# Output of a DFT surrogate (not calculations)

Calculations on Sc₂WCr₄IrB₂ (space group P4/mbm, tetragonal) with ML-DFT (r2SCAN) yield a cohesive energy of 5.2 eV/atom.
Calculations on Ba2NpO2Br2 (space group I4/mmm) with ML-DFT (r2SCAN) yield a cohesive energy of 5.1 eV/atom.